Estimated by a model fitted to DFT

{"formula": "R-3m RbLuO2(0001) on Pnma SrZnO2(100)", "xc": "ML-predicted r2SCAN+rVV10", "ideal work of separation [J/m²]": 0.47}
{"formula": "Fm-3m Ag(110) on Pnma MoO3(100)", "xc": "ML-predicted r2SCAN+rVV10", "remark": "this method failed a lab check: work of separation", "ideal work of separation [J/m²]": 0.81}
{"formula": "Cu(100) on a SrMoO4(001) substrate", "xc": "ML-predicted r2SCAN+rVV10", "remark": "this method failed a lab check: work of separation", "ideal work of separation [J/m²]": 0.68}
{"formula": "Os(10-11) on a GdNbO4(010) substrate", "xc": "ML-predicted r2SCAN+rVV10", "remark": "this method failed a lab check: work of separation", "ideal work of separation [J/m²]": 1.48}
{"formula": "RbAlF4(001) on a Ge(100) substrate", "xc": "ML-predicted r2SCAN+rVV10", "ideal work of separation [J/m²]": 0.12}
{"formula": "CaBr2(010) on a BaHI(001) substrate", "xc": "ML-predicted r2SCAN+rVV10", "ideal work of separation [J/m²]": 0.16}
{"formula": "CuAu(110) on a Ta2AlC(0001) substrate", "xc": "ML-predicted r2SCAN+rVV10", "ideal work of separation [J/m²]": 4.53}
{"formula": "MgAg(111) on a HfIr3(100) substrate", "xc": "ML-predicted r2SCAN+rVV10", "ideal work of separation [J/m²]": 3.71}